Surrogate-model predictions (not simulated directly)

Crystal; Symmetry; Case; Functional; Remark; Result
1L-WSSe (S side down)/Ag(111) interface; -; -; ML-r2SCAN+rVV10 with HSE06 band edges; this method failed a lab check; n-type SBH 0.33 eV
TiNi2Ga on c-BN(110); -; -; ML-r2SCAN with HSE06 band edges; this method failed a lab check; n-type SBH 2.98 eV
Pt(001) in contact with TiSi(210) (FeB type); -; -; ML-r2SCAN+rVV10; this method failed a lab check; work of separation 4.88 J m⁻²
amorphous GeTeSe (atomic ratio Ge:Te:Se = 28:32:40); -; -; ML-r2SCAN; a learned potential made the glass; total dielectric constant (electronic + ionic) 13.8
ErIr₃Ga₂; No. 194; -; ML-r2SCAN; -; modulus of elasticity in shear 77 GPa
Nb₃Se₄(10-10) surface; No. 176; -; an ML model of the study of adsorption in HSE06+D4 (starting from r2SCAN+rVV10's structures); -; E_ads of CO (HSE06+D4) -2.54 eV
Li₃Sb(100) (Fm-3m) with a Li₂O(111) (Fm-3m) overlayer, fit 3; -; -; ML-r2SCAN+rVV10; this method failed a lab check; work of separation 0.85 J m⁻²
diamond(111) contacted by ZrC; -; -; ML-r2SCAN; -; interface energy per unit area 3.56 J m⁻²
YNiTeO₆; No. 15; -; ML-r2SCAN+U; -; E_f -1.97 eV atom⁻¹
CaLu₂B₆; No. 71; -; ML-r2SCAN; -; ω_p 3.76 eV
triniobium aluminide; No. 86; Nb hopping between interstitial positions, path: the easiest; ML-r2SCAN on a learned potential's paths; -; activation barrier for hopping 0.26 eV
bismuth oxysulfide; No. 166; substitutional Zr on the Bi site; ML-r2SCAN+rVV10 with HSE06 band edges; further charges may be stable; (0/+) donor level above the valence band 1.70 eV
Zn₁₀Fe₅B₆As₃(111) surface; No. 123; -; ML-r2SCAN; -; r2SCAN E_ad(COOH) -1.33 eV
Na₂SiAs₂(100) surface; No. 72; -; ML-r2SCAN; -; surface energy γ 0.30 J m⁻²
Hf₂SiO₃N₂; No. 63; -; ML-r2SCAN; -; B_0 211 GPa
Tl(0001) on Al2O3(100) (β-gallia structure); -; -; ML-r2SCAN+rVV10 with HSE06 band edges; -; n-type SBH 2.12 eV
RuO(NO₃)₂; No. 1; -; ML-r2SCAN+rVV10; -; predicted band gap E_g 0.50 eV
NaCrMo₂O₈; No. 13; -; ML-r2SCAN+U; -; predicted band gap E_g 2.38 eV
Zr₂Cr₄As₅; No. 139; -; ML-r2SCAN; -; E_f -0.58 eV atom⁻¹
amorphous Si65Sr18Mg17 oxynitride with 27% N; -; -; ML-HSE06; a learned potential made the glass; predicted E_gap (incl. tail states) 4.39 eV
Au in Ru at 700 K; -; -; ML-r2SCAN; -; ΔG_seg at grain boundaries -0.69 eV
MgCu2-type ZrW₂(110) surface; -; -; ML-RPBE; -; *CO adsorption energy ΔE from RPBE -2.76 eV
Zr6ZnGa; Pm-3; -; ML-r2SCAN; -; ω_p 3.51 eV
Hf₂C(212) surface; No. 62; -; ML-r2SCAN; -; E_vac − E_F 3.69 eV
amorphous Al53As40La7 oxide; -; -; ML-r2SCAN; a learned potential made the glass; predicted E_gap (incl. tail states) 3.70 eV
Li₂TaO₃; No. 4; -; ML-HSE06; -; predicted band gap E_g 1.53 eV
Mg₂SnGe₂B₄Te₃; No. 122; -; ML-r2SCAN; -; m_h 0.34 mₑ
Y₂GeSe₄; No. 227; -; ML-r2SCAN+rVV10; without LO-TO splitting; maximum zone-center phonon frequency (no LO-TO splitting) 220 cm⁻¹
ZnO/Al₀.₁₂₅Ga₀.₈₇₅N interface, (0001) orientation, at the in-plane lattice constant of In₀.₁₂₅Al₀.₈₇₅N; -; -; ML-HSE06+SOC; this method failed a lab check; valence-band edge of ZnO above that of Al₀.₁₂₅Ga₀.₈₇₅N 0.19 eV
Li₂MgSiS₄; No. 7; -; ML-HSE06 with spin-orbit coupling; -; predicted band gap E_g 4.81 eV
V₇Rh₈Al₇(221) surface; No. 65; -; ML-LDA; -; surface energy γ 2.48 J m⁻²
Li₂ZnC; No. 194; -; ML-r2SCAN; -; ω_p 4.40 eV